Compound & Space group & Case & Method & Remark & Result \\
\hline
CaMnP₂O₇ & P1̄ & 300 K & ML-r2SCAN+U & - & kL (no isotope scattering) 1.98 W/m·K \\
Na₅TcO₆ & C2/m & neutral Vac_Na, Na-rich & ML-r2SCAN+U & - & E_form 4.05 eV \\
CdS & F4̄3m & (110) surface, from the bulk band edges & ML-r2SCAN+rVV10 & - & ionization energy 6.30 eV \\
Ca₂PN₂ & P3̄m1 & - & ML-r2SCAN+rVV10 & - & bulk modulus 78 GPa \\
amorphous Hf₀.₆Al₀.₂Zr₀.₁₄Si₀.₀₆O₀.₈₁₅N₀.₇₂₃ & - & - & ML-r2SCAN meta-GGA & a learned potential made the glass & ε(0) 21.3 \\
bilayer ZrAsBr (group 59) & - & - & ML-r2SCAN+rVV10 & this method failed a lab check & interlayer separation energy 0.260 J/m2 \\
O-terminated diamond (001)/VP₄ interface & - & - & ML-r2SCAN meta-GGA & - & specific interfacial energy -1.65 J/m2 \\
ZnBiRhO₄ & Imma & - & ML-HSE06 hybrid DFT & - & clamped-ion dielectric permittivity ε(∞) 5.66 \\
KZr₁₁Bi₃ & P3̄m1 & - & ML-r2SCAN+rVV10 & - & bulk modulus 54 GPa \\
CaScInGa & P4mm & - & ML-r2SCAN meta-GGA & - & heat of formation -0.54 eV atom⁻¹ \\
SiSe₂ & Ibam & (010) surface, from the bulk band edges & ML-r2SCAN+rVV10 & - & ionization energy 5.92 eV \\
Cs₂CeLi₂Te₄ & C2/m & - & ML-r2SCAN+rVV10 & - & hole effective mass mp* 1.54 m_e \\